In place of calculations or measurements, all entries below give a machine-learned model's estimate of what the named method would yield. Some random noise has been added.

The ML-predicted HSE06 binding energy of the complex (> 0 is attractive) for neutral defects for a complex of arsenic at the gallium position and a scandium interstitial defect in zinc-blende GaSb (F-43m) is 1.2 eV.
As for a sodium interstitial adjacent to a nickel interstitial (Na_i–Ni_i) in rutile germania (P4_2/mnm, no. 136), the binding energy (positive if they attract) (between neutral defects) with ML-predicted HSE06 comes out at 0.6 eV.
Result for a defect pair of an interstitial Al atom and an interstitial Mn atom (Al_i–Mn_i) in CuAu-I ordered In0.5Ga0.5As (P-4m2, no. 115, an ordered alloy), ML-predicted HSE06 level, E_b for neutral defects (positive = bound): 1.2 eV.
The ML-predicted HSE06 result for the pair binding energy for neutral defects (isolated defects minus complex) of interstitial Au next to interstitial Zn in theta-Al2O3 (C2/m) is 1.5 eV.
For an interstitial Ru atom neighboring a H-on-Te substitution in zinc-blende CdTe, the pair binding energy (positive if bound) for neutral defects at the ML-predicted HSE06 level of theory is 2.06 eV.
In the case of La on Si's site next to vanadium on Si's site in Si2N2O (Cmc21), the pair binding energy (positive means attraction) for neutral pair from neutral constituents from ML-predicted HSE06 is 4.9 eV.
We report the ML-predicted HSE06 binding energy of the complex (neutral pair from neutral constituents, energy released on pairing) for the calcium-gallium pair (Ca_N–Ga_N) in orthorhombic Si2N2O (Cmc2_1, No. 36) as 1.9 eV.
For a system consisting of a nearest-neighbor Cuᵢ–Pt(Ge) pair in quartz-type GeO₂, the ML-predicted HSE06 pairing energy (neutral defects, positive means attraction) is about 3.8 eV.
The pairing energy (> 0 is attractive) for neutral pair from neutral constituents that ML-predicted HSE06 assigns to the V(O)–W(i) center in hexagonal lanthanum oxide (P-3m1) is about 0.9 eV.
[ML-predicted HSE06] The pair binding energy for neutral pair from neutral constituents (isolated defects minus complex) for P on Te's site next to Re on Zn's site in ZnTe (F-43m) is about 2.6 eV.
If ML-predicted HSE06 is used for the Be_Ge–Vac_Ge complex in rutile GeO₂ (P4₂/mnm, tetragonal), the resulting binding energy for neutral pair from neutral constituents (> 0 is attractive) is -0.26 eV.
Note that the ML-predicted HSE06 binding energy (positive if they attract) (between neutral defects) for Cd on La's site next to Sb on O's site in hexagonal La2O3 (P-3m1) is about 2.1 eV.
With the ML-predicted HSE06 functional, the pair binding energy for neutral defects (energy released on pairing) for a complex of the zirconium interstitial and a vanadium dopant on an indium site in zincblende InP works out to 1.44 eV.
For As on Be's site next to interstitial Nb in wurtzite BeO (P63mc), ML-predicted HSE06 gives the pairing energy for neutral pair from neutral constituents (energy released on pairing) as about 3.1 eV.
This section concerns N on Sb's site next to interstitial S in zinc-blende GaSb (F-43m), whose E_bind (positive = bound) for neutral defects in ML-predicted HSE06 is 1.9 eV.
For the Al_i-Pt_i complex in cubic ZnS, the binding energy (positive if they attract) (between neutral defects) at the ML-predicted HSE06 level of theory is 2.05 eV.
The ML-predicted HSE06 number for the binding energy for neutral defects (isolated defects minus complex) of the Se_O-C_O associate in anatase TiO2 (No. 141) is 1.41 eV.
For Hf on Sn's site next to S on O's site in alpha-SnO (P4/nmm), we find the ML-predicted HSE06 pairing energy (isolated defects minus complex) for neutral defects to be -0.06 eV.
